ML-r2SCAN meta-GGA predicts that a dilute Mg solute in Ir (space group Fm-3m) has an E_sol relative to the pure solute element of -0.8 eV.
ML-r2SCAN meta-GGA gives a dilute Mg solute in Al (space group Fm-3m) an E_sol relative to the pure solute element of 0.3 eV.